Machine-learning estimates, not calculations

Compound; Space group; System; Theory; Remark; Result
YOF; R-3m; Ti migration by the interstitial mechanism, rhombohedral, charge +3; ML-predicted r2SCAN; -; migration barrier 2.13 eV
bixbyite In2O3; Ia-3; Cu_In-Ni_In pair; estimated HSE06; -; energy released by the reaction Cu_In(0) + Ni_In(-1) → Cu_In–Ni_In(-1) 0.53 eV
hafnon (HfSiO4); -; nearest-neighbor pair of tin at a silicon site and substitutional boron on the silicon sublattice; surrogate HSE06; shallow levels aren't counted; +1/0 charge-state transition energy above the VBM 0.84 eV
monoclinic ZrO2; -; S on O's site next to Si on Zr's site; surrogate HSE06; -; binding energy associated with S_O(+6) + Si_Zr(+1) + h⁺ → S_O–Si_Zr(+8) 1.85 eV
SiC; F-43m; vacancy-mediated F diffusion, 3C, on C's site, paired with a vacancy of C, charge 0; ML-estimated r2SCAN; -; migration barrier 3.89 eV
w-AlN; -; Fe on Al's site next to Si on Al's site; ML-HSE06; shallow levels aren't counted; E_C − ε(+1/0) 2.86 eV
alpha-quartz SiO2; P3221; B on Si's site next to Nb on Si's site; estimated HSE06; -; binding energy of the complex formed via B_Si(-1) + Nb_Si(0) → B_Si–Nb_Si(-1) 0.47 eV
α-SnO; P4/nmm; C substituting for Sn paired with one Sc atom in place of a host Sn atom at nearest-neighbour distance; ML-estimated HSE06; -; binding energy for C_Sn(0) + Sc_Sn(+1) → C_Sn–Sc_Sn(+1) 0.67 eV
Si; Fd-3m; manganese hopping via vacancies, diamond-cubic, on Si's site, paired with a vacancy of Si, charge +1; ML-predicted HSE06; -; migration barrier 1.53 eV
InGaZnO4; P2/m; substitutional yttrium on the gallium sublattice paired with a gallium vacancy, an ordered alloy; ML-predicted HSE06; shallow levels aren't counted; thermodynamic 0/-2 level above the valence band 1.73 eV
Y3Al5O12; -; Sn interstitial in charge state +2, garnet; ML-predicted r2SCAN; -; migration barrier 1.14 eV
β-Si3N4; -; nearest-neighbor pair of a potassium atom occupying a silicon site and indium in place of one silicon atom; ML-HSE06; shallow levels aren't counted; -1/-2 level below the conduction band minimum 4.16 eV